ML estimates for possibly hypothetical materials (not calculations):

ML-r2SCAN run on MnCr12Ni2B3Te18 (P-31c) finished: interband ε_2 at 5 eV = 8.9